Estimates, from a fitted model

Table. ML-estimated bulk modulus [GPa].
Ba<sub>3</sub>MoTa<sub>0.3</sub>Nb<sub>0.7</sub>O<sub>8.5</sub> is 71
YTm2AsIr2O11 is 163
GaRhSe is 110
Bi<sub>5</sub>Ca<sub>2</sub>H<sub>2</sub>BrO<sub>10</sub> is 51
Lu<sub>6</sub>OSiC<sub>4</sub> is 140
CeN<sub>2</sub> is 175
Ru<sub>3</sub>In<sub>2</sub>Y is 150
Dy<sub>2</sub>SiO<sub>5</sub> is 112
V<sub>0.8924</sub>Ni<sub>0.0776</sub>Sb<sub>2</sub> is 89
CrAs2 [I4/mcm] is 121
CaSiS<sub>3</sub> [#62] is 42.5
W<sub>5</sub>Fe<sub>2</sub> is 304
Al<sub>2</sub>CaSm<sub>2</sub>O<sub>7</sub> [#139] is 172
RhCa<sub>2</sub>O<sub>3</sub> is 126
Mg<sub>3</sub>Lu<sub>2</sub>Rb<sub>6</sub>C<sub>6</sub>O<sub>21</sub> is 62
HoVS4 is 61